Estimated by a model fitted to DFT

Compound & Functional & Remark & Work of separation [J/m²] \\
\hline
ScS (100) [Fm-3m]/CaMg2N2 (0001) [P-3m1] interface & ML-r2SCAN+rVV10 & this method failed a lab check: work of separation & 0.69 \\
GaSb (111)A [F-43m]/SnSb2Te4 (0001) [R-3m] interface & ML-r2SCAN+rVV10 & - & 0.37 \\
MgAu (100) [Pm-3m]/Pd (111) [Fm-3m] interface & ML-r2SCAN+rVV10 & - & 3.52 \\
CaSnO3 (001) [Pnma]/Ca3WO6 (010) [P21/c] interface & ML-r2SCAN+rVV10 & - & 2.64 \\
Mo2C (010) [Pbcn]/Sn (100) [I41/amd] interface & ML-r2SCAN+rVV10 & - & 2.69 \\
Cu(001) on YSi(010) (CrB structure) & ML-r2SCAN+rVV10 & this method has passed no lab check, and failed one on pairs that react & 2.25 \\
Pm-3m PrB6(111) on Fd-3m MgAl2O4(111) & ML-r2SCAN+rVV10 & this method failed a lab check: work of separation & 2.07 \\
Au (110) [Fm-3m]/HgIn (01-12) [R-3m] interface & ML-r2SCAN+rVV10 & - & 1.97 \\